## Ca6Ga3Pt2Au4 (Immm)
ML-r2SCAN results
estimated band gap: 0.00 eV

## As4 Lu5 S2 (C2/m, No. 12)
ML-r2SCAN results
estimated band gap: 0.00 eV